Surrogate-model predictions (not simulated directly).

orthorhombic GeMn4O10Si in #62 by ML-DFT-HSE06 -> electronic polarizability α_e 22 Å³ per formula unit
tetragonal O16TiZr7 in #115 by ML-DFT-HSE06 -> electronic polarizability α_e 36 Å³ per formula unit
orthorhombic Cu2NiO3 in #65 by ML-DFT-HSE06 -> electronic polarizability α_e 9 Å³ per formula unit
rhombohedral Cr3Fe4InO12 in #155 by ML-r2SCAN+U and HSE06 -> electronic polarizability α_e 30 Å³ per formula unit
monoclinic CGeO4 in #13 by ML-DFT-HSE06 -> electronic polarizability α_e 5.9 Å³ per formula unit
hexagonal MoO2S6W3 in #187 by ML-DFT-HSE06 -> electronic polarizability α_e 37 Å³ per formula unit
monoclinic BrGe2LaO3 in #10 by ML-DFT-r2SCAN -> electronic polarizability α_e 19 Å³ per formula unit
monoclinic B2CdF8 in #12 by ML-DFT-HSE06 -> electronic polarizability α_e 8 Å³ per formula unit